strontium (111) on a tantalum pentoxide (110) (B-type pentoxide type) substrate | ML-r2SCAN+rVV10 (remark: this method failed a lab check) | work of adhesion (limited to the metal's work of cohesion): 0.9 J/m²
rhombohedral K6InF12 (space group R-3, rhombohedral) | ML-DFT-HSE06 | estimated Eg^dir: 3.6 eV